Estimated by a model fitted to DFT

Calculations on the (H_{i}–Be_{Hf}) defect complex in monoclinic hafnium(IV) oxide in P2_1/c with ML-HSE06 yield a binding energy (positive if they attract) (Be_Hf(-2) + H_i(-1) → Be_Hf–H_i(-3)) of 0.02 eV. Calculations on interstitial Cl next to interstitial vanadium (V, which isn't a vacancy) in CuAu-I ordered InGaAs2 in P-4m2 (an ordered alloy) with ML-estimated HSE06 yield a binding energy (positive if they attract) (Fermi level at the conduction band's bottom) of 0.93 eV. With ML-predicted HSE06, we obtain for the (O_{i}–Ni_{i}) defect complex in baddeleyite (zirconium(IV) oxide) a binding energy (positive if they attract) (Ni_i(+1) + O_i(-2) → Ni_i–O_i(-1)) of 0.83 eV. Calculations on Sc on Al's site next to interstitial Cr in α-Al2O3 in R-3c with estimated HSE06 yield a binding energy (positive if they attract) (Sc_Al(0) + Cr_i(+2) → Sc_Al–Cr_i(+2)) of 0.29 eV. With surrogate HSE06, we obtain for Mg on Ga's site next to Sb on Ga's site in beta-Ga2O3 in C2/m a binding energy (positive if they attract) (Fermi level at the host's own trapped hole's level) of 0.21 eV. Calculations on interstitial C next to interstitial Cl in diamond cubic Si in Fd-3m with estimated HSE06 yield a binding energy (positive if they attract) (C_i(-1) + Cl_i(0) → C_i–Cl_i(-1)) of 2.23 eV. Calculations on Cd on B's site next to interstitial Li in BN in F-43m with ML-estimated HSE06 yield a binding energy (positive if they attract) (between neutral defects) of 5.96 eV. With ML-HSE06, we obtain for the (N_{F}–La_{Ca}) defect complex in cubic calcium difluoride a binding energy (positive if they attract) (between neutral defects) of 6.26 eV. With ML-estimated HSE06, we obtain for the (Zn_{i}–Fe_{i}) defect complex in zinc monoxide a binding energy (positive if they attract) (Fe_i(0) + Zn_i(+2) → Fe_i–Zn_i(+2)) of 0.29 eV. Calculations on the (Fe_{C}–F_{C}) defect complex in 4H-carborundum with ML-HSE06 yield a binding energy (positive if they attract) (Fermi level at the conduction band's bottom) of 1.93 eV. With ML-estimated HSE06, we obtain for interstitial Be next to interstitial H in wurtzite GaN in P63mc a binding energy (positive if they attract) (Be_i(+2) + H_i(-1) → Be_i–H_i(+1)) of 2.06 eV. Calculations on Si on La's site next to Zn on La's site in hexagonal La2O3 in P-3m1 with ML-predicted HSE06 yield a binding energy (positive if they attract) (Si_La(+1) + Zn_La(-1) → Si_La–Zn_La(0)) of 0.5 eV. With ML-estimated HSE06, we obtain for Ba on Mg's site next to Cd on Mg's site in MgO in Fm-3m a binding energy (positive if they attract) (Ba_Mg(+1) + Cd_Mg(+1) → Ba_Mg–Cd_Mg(+2)) of -0.13 eV. With estimated HSE06, we obtain for the (Li_{i}–As_{Ge}) defect complex in germanium a binding energy (positive if they attract) (between neutral defects) of 0.05 eV. With ML-predicted HSE06, we obtain for the (W_{In}–F_{O}) defect complex in monoclinic indium gallium zinc oxide in P2/m (an ordered alloy) a binding energy (positive if they attract) (F_O(+1) + W_In(+3) → F_O–W_In(+4)) of -0.91 eV. With surrogate HSE06, we obtain for the (Li_{i}–Ta_{Hf}) defect complex in monoclinic hafnium zirconate in Pc (an ordered alloy) a binding energy (positive if they attract) (between neutral defects) of 0.69 eV. With surrogate HSE06, we obtain for As on O's site next to interstitial H in α-SnO in P4/nmm a binding energy (positive if they attract) (Fermi level at the valence band's top) of 0.55 eV. Calculations on the (H_{i}–Zn_{Si}) defect complex in quartz (silicon(IV) oxide) in P3_221 with ML-predicted HSE06 yield a binding energy (positive if they attract) (Fermi level at mid-gap) of 3.46 eV. Calculations on the (O_{i}–Re_{Ti}) defect complex in anatase titanium(IV) oxide with ML-HSE06 yield a binding energy (positive if they attract) (between neutral defects) of 1.44 eV. Calculations on the (Ge_{Zn}–Ca_{Zn}) defect complex in zinc telluride with ML-predicted HSE06 yield a binding energy (positive if they attract) (Ca_Zn(0) + Ge_Zn(0) → Ca_Zn–Ge_Zn(0)) of 0.18 eV. With ML-estimated HSE06, we obtain for the (Y_{Mo}–N_{S}) defect complex in 2H-moly disulfide in P6_3/mmc a binding energy (positive if they attract) (N_S(0) + Y_Mo(-1) → N_S–Y_Mo(-1)) of 0.56 eV. Calculations on the (K_{Al}–Fe_{Al}) defect complex in aluminium nitride with ML-HSE06 yield a binding energy (positive if they attract) (Fe_Al(0) + K_Al(+1) → Fe_Al–K_Al(+1)) of 0.61 eV.